Surrogate-model predictions

- Al(111)/GaP(111)B junction: ML-r²SCAN+rVV10 (remark: this method failed a lab check: work of separation) work of separation 1.5 J/m²
- Pm-3m PdCu3(100) on R-3c Ga2O3(01-12): ML-r²SCAN+rVV10 (remark: this method failed a lab check: work of separation) work of separation 1.68 J/m²
- V-ended V<sub>3</sub>Si(111) (A15 structure)–La(001) interface: ML-r²SCAN+rVV10 (remark: this method has passed no lab check, and failed one on pairs that react) work of separation 2.75 J/m²
- ZrNi<sub>3</sub>(0001)/MnPS<sub>3</sub>(001) junction: ML-r²SCAN+rVV10 (remark: this method failed a lab check: work of separation) work of separation 1.52 J/m²
- PrCd(110)/TmTl(110) junction: ML-r²SCAN+rVV10 work of separation 2.05 J/m²
- Ni<sub>3</sub>Se<sub>2</sub>(01-12)/LaGa<sub>2</sub>(10-11) junction: ML-r²SCAN+rVV10 work of separation 1.43 J/m²
- Pd<sub>3</sub>Sn(110)/IrO<sub>2</sub>(100) junction: ML-r²SCAN+rVV10 work of separation 2.15 J/m²
- P63/mcm Ti5Si3(10-10) on Pnma Ni2Ge(001): ML-r²SCAN+rVV10 work of separation 4.78 J/m²